ML estimates for real and hypothetical materials:

According to ML-PBE0, Ga₂Zr₂TaNbO₁₂ [P2] has a static dielectric constant κ of 29.8.
According to ML-r2SCAN+rVV10 with HSE06 band edges, cubic manganese(II) oxide (100) on a cubic nickel oxide (100) substrate has a valence band discontinuity ΔE_v (positive if higher in MnO) of 0.51 eV.
According to ML-r2SCAN+rVV10 with HSE06 band edges, Al_Tl in TlAl₂As₃ [C222₁] (in the growth that favours it most) (remark: further charges may be stable) has a ΔH_f (E_F = E_VBM + E_g/2) of -0.02 eV.
According to an ML model of a learned potential, a-Y₁₈.₃Al₁₁.₃Si₅.₁La₄.₃O₆₁ has a mass density ρ_m of 4.44 g/cm³.
At the ML-r2SCAN level, a (100)-oriented double perovskite Sr₂ZnWO₆ surface [P2₁/c] shows a surface energy of 1.11 J/m2.
At the ML-r2SCAN level, a (001)-oriented AgTiTaO₅ surface [Pnma] shows an ionisation energy of 6.34 eV.
At the ML-r2SCAN level, Li₂C₂O₅ [Pbcn] shows an isotope-pure κ_ph at room temperature, averaged over directions (BTE, r2SCAN) of 3.01 W/mK.
According to ML-r2SCAN+U and HSE06, NbCrO₄ [I4₁22] has a static dielectric constant κ of 21.8.